Surrogate-model predictions

At the ML-HSE06 level, Be on Zr's site next to Ca on Zr's site in monoclinic ZrO2 shows a complex binding energy for total charge -1 of 1.65 eV. At the estimated HSE06 level, As on the Si sublattice directly beside the Pd-on-Si substitution in c-Si shows a complex binding energy for total charge 0 of 0.77 eV. According to ML-HSE06, beryllium replacing a silicon atom beside gold on the carbon site in 4H-SiC has a complex binding energy for total charge -2 of 1.61 eV. According to ML-HSE06, a silicon atom occupying a gallium site paired with a Li_i interstitial in wurtzite GaN has an energy released by the reaction Si_Ga(+1) + Li_i(+1) → Si_Ga–Li_i(+2) of -0.5 eV. At the ML-predicted r2SCAN level, Be substituting Zn and migrating via a Zn vacancy [-2] in zinc-blende ZnS shows an activation energy for migration of 1.54 eV. At the surrogate HSE06 level, the Mo_Zr substitutional defect next to one S atom in place of a host O atom in ZrSiO4 (space group I41/amd) shows a binding energy (positive if they attract) (Fermi level at mid-gap) of 0.4 eV. According to surrogate HSE06, Sn in place of one Al atom beside substitutional P on the N sublattice in wurtzite AlN has a binding energy, neutral complex from neutral partners of 0.61 eV. According to surrogate HSE06, Re migration by the vacancy mechanism in SnO2 (space group P42/mnm) (rutile, on Sn's site, paired with a vacancy of Sn, charge -1) has a migration barrier of 3.94 eV. According to estimated HSE06, the Al_Zr-Zn_Zr pair in HfZrO4 (space group Pc) (an ordered alloy) has a complex binding energy for total charge -3 of 0.02 eV. At the ML-predicted r2SCAN level, interstitial Hf atoms carrying total charge +1 in GaAs (zinc-blende) shows a hopping barrier for long-range diffusion of 1.95 eV. According to ML-predicted HSE06, an I atom occupying an O site paired with an extra, interstitial Ni atom in hexagonal La2O3 (remark: shallow levels aren't counted) has a depth of the +3/+2 level below the CBM of 3.12 eV. At the ML-HSE06 level, Be on Ge's site next to Ti on Ge's site in alpha-quartz GeO2 (remark: shallow levels aren't counted) shows a (+1/0) level measured from the valence band maximum of 0.86 eV. At the ML-estimated HSE06 level, a complex of substitutional Be on the In sublattice and Hf in place of one In atom in bixbyite In2O3 (remark: shallow levels aren't counted) shows a transition level below conduction band (+1/0) of 1.78 eV. At the ML-estimated HSE06 level, a complex of a Sc_Cu substitution and a Fe_i interstitial in cuprite (Cu2O) shows a reaction energy gain for Sc_Cu(+1) + Fe_i(+1) → Sc_Cu–Fe_i(+2) of -0.11 eV. At the estimated HSE06 level, the nearest-neighbour configuration of one Na atom in place of a host Si atom and a vacancy left by a missing Si atom in sinoite (Si2N2O) (remark: shallow levels aren't counted) shows a -2/-3 charge-state transition energy above the VBM of 3.72 eV. According to ML-estimated HSE06, Sc on the Zn site beside Be at a Zn site in B4 ZnO has a fixed-charge binding energy (q = +1) of 0.1 eV. According to ML-HSE06, C occupying one N site with the C_N substitutional defect as its nearest neighbour in beta-Si3N4 has a binding energy, neutral complex from neutral partners of 0.83 eV. According to estimated HSE06, Fe replacing an Al atom next to Ge in place of one Al atom in alpha-Al2O3 (space group R-3c) has a binding energy (positive if they attract) (between neutral defects) of 2.32 eV. According to estimated r2SCAN, the +2 state of Co on interstitial sites in anatase TiO2 has a rate-limiting migration barrier of 0.81 eV. At the ML-HSE06 level, the Br_O-Si_O pair in α-quartz SiO2 (remark: shallow levels aren't counted) shows a transition level below conduction band (-1/-3) of 0.56 eV. According to ML-estimated HSE06, interstitial rhenium diffusion in HfO2 (space group P21/c) (monoclinic, charge +3) has a migration barrier of 3.15 eV. At the ML-predicted r2SCAN level, Sn on interstitial sites [+2] in zinc-blende ZnTe shows a rate-limiting migration barrier of 1.08 eV. According to surrogate HSE06, the Ta-on-Ga substitution directly beside an extra Ga atom between lattice sites in beta-Ga2O3 has a neutral complex dissociation energy of 0.69 eV. According to ML-estimated HSE06, the 1NN complex of a single Zr atom replacing Ga with Mo substituting for Ga in zinc-blende GaSb (remark: shallow levels aren't counted) has a position of the +1/0 level above the VBM of 0.42 eV. According to ML-HSE06, an I_Te substitution next to scandium in place of one cadmium atom in zinc-blende CdTe (remark: shallow levels aren't counted) has a transition level for +2/0 relative to the VBM of 1.41 eV. According to surrogate HSE06, Si at a site normally held by Mo and one Si atom in place of a host Mo atom side by side in 2H-MoS2 (remark: shallow levels aren't counted) has a 0/-1 level, VBM-referenced of 0.2 eV. According to ML-HSE06, the Ga_Si-C_i complex in zinc-blende SiGe (space group F-43m) (an ordered alloy) has a binding energy (positive if they attract) (Ga_Si(-1) + C_i(0) → Ga_Si–C_i(-1)) of 0.27 eV. According to estimated HSE06, the Cl_O-Hf_Ti complex in tetragonal SrTiO3 has an equilibrium binding energy at mid-gap of -0.3 eV. At the estimated HSE06 level, a complex of substitutional potassium on the gallium sublattice and silicon on the gallium site in crystalline InGaZnO4, with Ga and Zn ordered in rows shows a binding energy with pair and constituents neutral of 2.8 eV. According to ML-r2SCAN, interstitial Ge atoms [0] in GaP (zinc-blende) has a migration barrier of 0.8 eV. At the ML-predicted HSE06 level, Na substituting for B directly beside C at a site normally held by B in cubic BN (remark: shallow levels aren't counted) shows a transition level above valence band (0/-1) of 1.44 eV. At the ML-predicted HSE06 level, Sr on the Ge sublattice and substitutional Al on the Ge site side by side in germanium shows a binding energy in the neutral charge state of 0.87 eV.